Estimated by a model fitted to DFT

estimated r2SCAN+rVV10 gives Pna21 ZnGeN2(010) on R-3 MnTiO3(01-12) a work of separation per unit area of 2.66 J m-2.
estimated r2SCAN+rVV10 predicts that C2/m NbAs2(10-1) on Pm-3m MgPd(100) has a work of separation per unit area of 2.18 J m-2.
estimated r2SCAN+rVV10 predicts that Fm-3m Au (111) grown on P63/mmc Na3Sb (0001) (remark: this method failed a lab check: work of separation) has a work of separation per unit area of 1.05 J m-2.
estimated r2SCAN+rVV10 predicts that P63/mmc BaAgP(0001) on I4/mmm Pr2O2Te(103) has a work of separation per unit area of 0.5 J m-2.
estimated r2SCAN+rVV10 gives P21212 Pd7Se4 (110) grown on Pm-3m ScPt (110) a work of separation per unit area of 2.62 J m-2.
estimated r2SCAN+rVV10 predicts that Pmn21 WTe2 (001) grown on C2/c Nb2O5 (001) (remark: this method failed a lab check: work of separation) has a work of separation per unit area of 0.26 J m-2.
estimated r2SCAN+rVV10 gives N-ended Ti3AlN (111) (antiperovskite structure) with a Sr (001) overlayer (remark: this method has passed no lab check, and failed one on pairs that react) an interface separation energy of 1.75 J m-2.
estimated r2SCAN+rVV10 predicts that Im-3m K(110) on P-3m1 SnS2(0001) (remark: this method failed a lab check: work of separation) has a work of separation per unit area of 0.96 J m-2.
estimated r2SCAN+rVV10 gives P-6m2 MoP (10-10) grown on Fm-3m NdTe (100) a work of separation per unit area of 1.94 J m-2.
estimated r2SCAN+rVV10 predicts that P42/nmc ZrO2(100) on Imma Zn2SnO4(001) [spinel (100)] has a work of separation per unit area of 1.81 J m-2.
estimated r2SCAN+rVV10 predicts that Pm-3m HfRu (111) grown on Pm-3m ScRh3 (110) has a work of separation per unit area of 5.06 J m-2.
estimated r2SCAN+rVV10 predicts that P6/mmm LaCu2(10-11) on P4/nmm WO3(001) (remark: this method failed a lab check: work of separation) has a work of separation per unit area of 1.97 J m-2.
estimated r2SCAN+rVV10 predicts that P63/mmc Ti2AlN (0001) grown on P6/mmm TiB2 (0001) has a work of separation per unit area of 8.42 J m-2.
estimated r2SCAN+rVV10 gives Fm-3m Al (110) grown on Fd-3m CoCr2O4 (100) (remark: this method failed a lab check: work of separation) a work of separation per unit area of 2.67 J m-2.
estimated r2SCAN+rVV10 gives I4/m Ti4O5 (100) grown on R-3m RbHoS2 (11-20) (remark: this method failed a lab check: work of separation) a work of separation per unit area of 1.34 J m-2.
estimated r2SCAN+rVV10 predicts that P4/mmm TaRu (110) grown on Fm-3m Pd (110) has a work of separation per unit area of 4.87 J m-2.
estimated r2SCAN+rVV10 predicts that Na2O (111) (antifluorite structure) with an Al (001) overlayer (remark: this method failed a lab check: a work of adhesion's change between two substrates) has an interface separation energy of 0.43 J m-2.
estimated r2SCAN+rVV10 gives P6/mmm BaAg5 (0001) grown on Fm-3m Al (111) a work of separation per unit area of 1.88 J m-2.
estimated r2SCAN+rVV10 predicts that Pm-3m Pd3Sn (111) grown on R3m NiS (11-20) has a work of separation per unit area of 1.69 J m-2.
estimated r2SCAN+rVV10 gives Fm-3m La (100) grown on P42/mnm TaO2 (100) a work of separation per unit area of 1.66 J m-2.
estimated r2SCAN+rVV10 gives P6/mmm LaGa2 (0001) grown on Fm-3m PbF2 (111) (remark: this method failed a lab check: work of separation) a work of separation per unit area of 1.98 J m-2.
estimated r2SCAN+rVV10 gives Al-ended Nb2AlC (0001) (211 MAX structure) with an Au (111) overlayer (remark: this method has passed no lab check, and failed one on pairs that react) an interface separation energy of 3.36 J m-2.
estimated r2SCAN+rVV10 gives P63/mmc Hf (10-11) grown on P21/c Pb2O3 (100) (remark: this method failed a lab check: work of separation) a work of separation per unit area of 4.47 J m-2.
estimated r2SCAN+rVV10 gives P213 FeSi (110) grown on Fm-3m BaS (100) a work of separation per unit area of 0.85 J m-2.
estimated r2SCAN+rVV10 gives Pnma HfSi(110) on Pbam Ru5Si3(010) a work of separation per unit area of 4.41 J m-2.
estimated r2SCAN+rVV10 predicts that Pnma SrCaGe (100) grown on P-31m CaSb2O6 (11-20) has a work of separation per unit area of 2.11 J m-2.
estimated r2SCAN+rVV10 gives Fm-3m SnTe (100) grown on P42/m PdS (001) a work of separation per unit area of 1.05 J m-2.
estimated r2SCAN+rVV10 predicts that Pnnm CuSe2 (001) grown on Pnna BiNbO4 (110) (remark: this method failed a lab check: work of separation) has a work of separation per unit area of 0.65 J m-2.
estimated r2SCAN+rVV10 gives P213 CoSi (110) grown on F-43m GaN (100) (remark: this method failed a lab check: work of separation) a work of separation per unit area of 3.81 J m-2.
estimated r2SCAN+rVV10 predicts that Fdd2 Ag2O3 (010) grown on R-3 MnTiO3 (01-12) has a work of separation per unit area of 2.03 J m-2.
estimated r2SCAN+rVV10 gives I4/mcm Hf2Si (101) grown on P4/mmm CoPt (001) a work of separation per unit area of 4.61 J m-2.
estimated r2SCAN+rVV10 predicts that P6/mmm ScB2 (10-11) grown on Fm-3m PtIn2 (110) has a work of separation per unit area of 2.23 J m-2.